Machine-learning estimates, not calculations

1. rhombohedral Zr₃O(10-11) on a cubic LaPt₂(100) substrate: surrogate r2SCAN+rVV10 work of separation 3.7 J/m²
2. tetragonal Ca₄Sb₂O(001) on a cubic InSb(100) substrate: surrogate r2SCAN+rVV10 work of separation 0.7 J/m²
3. R-3m MoB2(10-14) on Fm-3m AgBr(100): surrogate r2SCAN+rVV10 (remark: this method failed a lab check: work of separation) work of separation 1.2 J/m²
4. tetragonal Mo₂N(101) on a cubic Th₃P₄(110) substrate: surrogate r2SCAN+rVV10 (remark: this method failed a lab check: work of separation) work of separation 3.8 J/m²
5. hexagonal WS₂(0001) on a cubic AlAs(111)B substrate: surrogate r2SCAN+rVV10 work of separation 0.5 J/m²
6. I-42d ZnSiAs2(110) on Cc Cu2SnS3(010): surrogate r2SCAN+rVV10 work of separation 1.6 J/m²
7. tetragonal Hf₃Si₂(110) on a body-centered cubic Li(110) substrate: surrogate r2SCAN+rVV10 work of separation 2.2 J/m²
8. orthorhombic Ru₂Si(010) on a tetragonal Mo₃B₂(110) substrate: surrogate r2SCAN+rVV10 work of separation 5.5 J/m²
9. β-Ta₂N(0001) on a Cu3Au-type VIr₃(111) substrate: surrogate r2SCAN+rVV10 work of separation 6.2 J/m²
10. Pnma NdGaO3(001) on Fm-3m NaCl(110): surrogate r2SCAN+rVV10 work of separation 1 J/m²
11. Pm-3m ScPt(111) on I-42m V3S(110): surrogate r2SCAN+rVV10 work of separation 2.7 J/m²
12. orthorhombic PtGe(101) on a rhombohedral InF₃(10-11) substrate: surrogate r2SCAN+rVV10 (remark: this method failed a lab check: work of separation) work of separation 0.7 J/m²
13. Fd-3m PrPt2(100) on Pnma SrNbO3(010): surrogate r2SCAN+rVV10 work of separation 2.9 J/m²
14. orthorhombic ZrSi(001) on a rhombohedral IrF₃(10-11) substrate: surrogate r2SCAN+rVV10 (remark: this method failed a lab check: work of separation) work of separation 3.9 J/m²
15. cubic ZrRh₃(110) on a tetragonal InGaP₂(112) [zincblende (110)] substrate: surrogate r2SCAN+rVV10 (remark: this method failed a lab check: work of separation) work of separation 3.6 J/m²
16. cubic MgPd(100) on a hexagonal BeO(10-10) substrate: surrogate r2SCAN+rVV10 (remark: this method failed a lab check: work of separation) work of separation 0.9 J/m²